Every entry in this file is a machine-learned estimate of what the listed functional would return, not a calculated or measured result. Some random noise has been added.

The relaxed work of separation for the NiAl(110)-on-anti-rutile-type Ti2N(110) interface carrying S at a coverage of 0.33 ML (remark: this method has passed no lab check, and failed one on pairs that react), according to ML-r2SCAN+rVV10, is 0.7 J/m2.
The predicted relaxed film-substrate work of separation for a film of Be(0001) on MoB2(10-14) (rhombohedral MoB2 structure) with O impurities at 4.3e14 cm⁻² at the interface (remark: not checked against measurements), using ML-r2SCAN, is 1.7 J/m².
Next is the TiAl(101)/anti-rutile-type Ti2N(101) junction incorporating N at 12.3 atoms per nm² (remark: this method has passed no lab check, and failed one on pairs that react), where ML-r2SCAN+rVV10 puts the separation energy per unit area (after relaxation, impurity kept on the side that minimizes the energy) at 4.0 J/m2.
Within the ML-r2SCAN approximation, the work of separation for the CoAl(110)/Co-ended FeSi-type CoSi(111) boundary decorated with O at a dose of 9.8e14 cm^-2 (remark: not checked against measurements) takes the value 1.2 J/m2.
For an overlayer of La(111) on B-ended ZrB2(0001) (aluminium diboride structure) with 3/4 ML of P at the buried interface (remark: not checked against measurements), the ML-r2SCAN work of separation (relaxed separated slabs minus the joined interface, per unit area, with the impurity on its preferred side) is 2.05 J/m2.
Checked the ML-r2SCAN film-substrate work of separation (including relaxation, with the impurity remaining on the surface where it is more stable) for Au(111) in contact with YOF(0001) (rhombohedral oxyfluoride structure) across an interface containing F at an areal density of 4.0 nm^-2 (remark: not checked against measurements) and got 0.5 J/m2.
At the ML-r2SCAN level, the work of adhesion (energy per area to part the interface into relaxed surfaces, leaving the impurity where the energy is lower) for Ga(010) in contact with rutile-type TiO2(110) across an interface containing an amount of F equivalent to 1.33 ML (remark: not checked against measurements) is about 1.11 J/m².
The value we adopt for the ML-r2SCAN work of separation after relaxation of Cu(111) in contact with anti-rutile-type Ti2N(111) across an interface containing a sheet density of 9.3e14 B atoms per cm² (remark: not checked against measurements) is 3.5 J/m2.
With ML-r2SCAN+rVV10, the relaxed adhesion energy (work per area to split the interface, minimized over which surface keeps the impurity) for an overlayer of Rh(111) on MgO(110) (rock salt structure) with 4.8 F atoms per square nanometre at the buried interface (remark: this method failed a lab check: a work of adhesion's change between two substrates) is 1.7 J/m².
Here the separation energy per unit area (after relaxation, impurity kept on the side that minimizes the energy) for an overlayer of Cu(111) on Ru-ended caesium chloride-type RuSi(111) with O at a dose of 8.8e14 cm^-2 at the buried interface (remark: this method has passed no lab check, and failed one on pairs that react) is given by ML-r2SCAN+rVV10 as 1.7 J/m².
Result for a layer of Pt(001) on a substrate of PtCoO2(01-12) (delafossite structure) with an amount of O equivalent to 0.56 ML sandwiched between them (remark: this method has passed no lab check, and failed one on pairs that react), ML-r2SCAN+rVV10 level, film-substrate work of separation (including relaxation, with the impurity remaining on the surface where it is more stable): 2.46 J/m².
